Estimates, from a fitted model

# ML-estimated band gap [eV]
KEuGeS3.97Te0.03 is 1.68
Li0.24Na0.76AsSe2 is 1.71
Ca2GeS4 is 2.96
In2Se2.79Te0.21 is 1.59
Sn0.2Ge0.8O2 is 4.28
CaZn0.98Ni0.02SO is 3.76
HgFe2S4 is 0.80
Tl2SeBr6 is 2.04